Output of a DFT surrogate for real and hypothetical materials (not simulated directly).

[ML-GGA-PBEsol] AuZr5B3 (space group #189), (21-31)-oriented surface: surface energy = 2.13 J/m2